According to ML-r2SCAN+rVV10, the (112) face of Li4O3H2 (I4/mmm) has a valence band maximum below the vacuum level of 4.41 eV.

According to ML-r²SCAN, the (001) face of IrSr2O5 (Pnma) has a valence band maximum below the vacuum level of 3.76 eV.

At the ML-r²SCAN level, the (0001) face of TiCa3O6 (R-3) shows a valence band maximum below the vacuum level of 4.14 eV.

According to ML-r²SCAN, the (011) face of Ta8Th8Sr7BaK8N32 (P1) has a valence band maximum below the vacuum level of 2.66 eV.

At the ML-r²SCAN level, the (201) surface of KNaAc2N4H4 (Cm) shows a valence band maximum below the vacuum level of 2.66 eV.

According to ML-r²SCAN, the (101) face of ThNd2O5 (Pnma) (remark: 4f levels left out) has a valence band maximum below the vacuum level of 5.44 eV.

According to ML-r²SCAN, the (101) face of V7O8 (Cmmm) has a valence band maximum below the vacuum level of 2.65 eV.

According to ML-r²SCAN, the (021) face of ULa2Se5 (Pnma) has a valence band maximum below the vacuum level of 4.61 eV.

At the ML-r²SCAN level, the (001) face of Cd2Cs2O3 (P2_1/m) shows a valence band maximum below the vacuum level of 2.63 eV.

At the ML-r²SCAN level, the (21-1) face of Ca2TeO5 (P2_1/c) shows a valence band maximum below the vacuum level of 6.26 eV.

At the ML-r2SCAN+rVV10 level, the (10-1) face of O4P2Se9 (C2/c) shows a valence band maximum below the vacuum level of 6.02 eV.

According to ML-r²SCAN, the (0001) face of Bi2Ca3Te6 (R-3m) has a valence band maximum below the vacuum level of 5.78 eV.

According to ML-r2SCAN+rVV10, the (010) face of TiNa4O4 (Cmcm) has a valence band maximum below the vacuum level of 4.26 eV.

At the ML-r²SCAN level, the (011) face of CaCl2 (Pnma) shows a valence band maximum below the vacuum level of 7.90 eV.

According to ML-r²SCAN, the (001) face of Pd3K4Cs2C6 (C2/m) has a valence band maximum below the vacuum level of 1.87 eV.

At the ML-r²SCAN level, the (10-1) surface of Ga2P2Se6 (C2/m) shows a valence band maximum below the vacuum level of 5.64 eV.

According to ML-r2SCAN+rVV10, the (210) face of Rb4K7CsP4 (Pn-3) has a valence band maximum below the vacuum level of 1.73 eV.

According to ML-r²SCAN, the (011) face of ZnNa2B2S8 (P-1) has a valence band maximum below the vacuum level of 5.30 eV.

At the ML-r²SCAN level, the (111) face of InAl33Ge3N36 (P-43m) shows a valence band maximum below the vacuum level of 4.60 eV.

According to ML-r²SCAN, the (100) face of TiTmO3F (C2/m) (remark: 4f levels left out) has a valence band maximum below the vacuum level of 7.64 eV.

At the ML-r²SCAN level, the (111) face of ordered In1.5Al0.5Se3 (Ia-3) shows a valence band maximum below the vacuum level of 5.94 eV.

At the ML-r2SCAN+rVV10 level, the (010) face of AlGaS3 (Cm) shows a valence band maximum below the vacuum level of 6.47 eV.

At the ML-r²SCAN level, the (001) surface of MnRhS4 (P21/c) shows a valence band maximum below the vacuum level of 5.10 eV.

At the ML-r2SCAN+rVV10 level, the (001) face of AlGaK2Te4 (I-42m) shows a valence band maximum below the vacuum level of 3.89 eV.

At the ML-r²SCAN level, the (110) face of InCs5Te3 (P1) shows a valence band maximum below the vacuum level of 2.95 eV.

At the ML-r²SCAN level, the (001) face of La2K2P2Se8S5 (P4/nbm) shows a valence band maximum below the vacuum level of 5.48 eV.

At the ML-r²SCAN level, the (011) face of LaLiKCsO3 (P2_1/m) shows a valence band maximum below the vacuum level of 2.57 eV.

At the ML-r2SCAN+rVV10 level, the (11-20) face of BiLi3S3 (P-31m) shows a valence band maximum below the vacuum level of 5.41 eV.

At the ML-r²SCAN level, the (110) surface of Ca5Cd5As6SO24 (I213) shows a valence band maximum below the vacuum level of 6.11 eV.

According to ML-r²SCAN, the (001) face of Dy2PbS4 (P2/m) (remark: 4f levels left out) has a valence band maximum below the vacuum level of 4.98 eV.

At the ML-r²SCAN level, the (11-20) face of ordered Hg0.2Zn0.8S (R3m) shows a valence band maximum below the vacuum level of 6.08 eV.

At the ML-r2SCAN+rVV10 level, the (100) face of GaInZnS4 (I-4) shows a valence band maximum below the vacuum level of 6.60 eV.